Surrogate-model predictions

Calculations on a P-for-N substitution complexed with a Ta-for-Ga substitution in GaN with ML-HSE yield a binding energy (positive if they attract) (P_N(0) + Ta_Ga(+1) → P_N–Ta_Ga(+1)) of 0.18 eV.

With ML-predicted HSE, we obtain for a Lu-for-Sc substitution complexed with a Si-for-O substitution in cubic Sc2O3 (Ia-3, no. 206) a binding energy (positive if they attract) (Lu_Sc(0) + Si_O(+6) → Lu_Sc–Si_O(+6)) of 0.05 eV.